The numbers that follow are not calculations or measurements: all are machine-learned estimates of what the specified method would give. Some random noise has been added.

The entry for an interface between Hf0.7Al0.3O1.59N0.18 and SiGe(001) containing B at a site normally held by Si (remark: an idealized interface; a learned potential made the glass) records the ML-estimated r²SCAN dopant segregation energy (positive if the dopant prefers the semiconductor interior to every interface site) as -0.36 eV.
ML-estimated r2SCAN+rVV10 | Au(111) bonded to BaSO4(100) (baryte type) with 6.1 atoms of H per square nanometre in between (remark: this method failed a lab check: a work of adhesion's change between two substrates) | relaxed work of adhesion | 0.3 J m-2
In ML-estimated HSE06, the E$_b$ (neutral pair from neutral constituents, positive if bound) associated with a Sn–Ru defect pair ($\mathrm{Sn_{Ge}}$–$\mathrm{Ru_{Ge}}$) in diamond-cubic Ge (Fd-3m, no. 227) is 0.1 eV.
Our ML-estimated r²SCAN estimate of the relaxed interfacial work of separation for the interface between Pd(111) and CaO(110) (rock salt type) containing 3/4 ML of S (remark: not checked against measurements) is about 1.0 J m-2.
Within ML-estimated r2SCAN+rVV10, the relaxed interfacial work of separation for VC(110) (rock salt type) covered first with an amount of Zr equivalent to 0.50 ML and then with RuAl(110) (remark: this method has passed no lab check, and failed one on pairs that react) comes to 4.0 J m-2.
Evaluating the interfacial work of separation for TiSi2(111) (C49 structure) coated with Cu3Au(111), with B at a coverage of 3/4 ML at the boundary (remark: this method has passed no lab check, and failed one on pairs that react) with ML-estimated r2SCAN+rVV10 gives about 2.0 J m-2.
Property: dopant segregation energy (positive if the dopant prefers the semiconductor interior to every interface site); system: one N atom in place of a host Ge atom sitting between the La film and the Ge(111) surface (remark: an idealized interface); ML-estimated r²SCAN value: -2.7 eV.
In the ML-estimated HSE06 description of the Sr-O pair (Sr_Si–O_Si) in diamond cubic Si (Fd3̄m), the pair binding energy for neutral defects (positive means attraction) is about 3.9 eV.
With the ML-estimated r²SCAN functional, the work of separation for the Pt(001)/O-terminated PdCoO2(0001) (delafossite type) junction incorporating 12.2 S atoms per square nanometre (remark: not checked against measurements) works out to 0.07 J m-2.
If ML-estimated r²SCAN is used for O at an interstitial site at the interface of Mo3Ge on Si(110) (remark: an idealized interface), the resulting segregation energy (energy change on moving the dopant from inside the semiconductor to its most stable interface site) is about -0.2 eV.
In the ML-estimated r2SCAN+rVV10 description of a film of RuAl(110) on WB(112) (α-MoB type) with S impurities at 1.2e15 cm⁻² at the interface (remark: this method has passed no lab check, and failed one on pairs that react), the impurity-modified work of separation is 1.5 J m-2.
Question: For a complex of one vacancy and three Ga and one P on adjoining lattice sites in diamond-cubic Ge (Fd-3m) (remark: all defects neutral), what is the overall binding energy in ML-estimated HSE06? Answer: 3.0 eV.
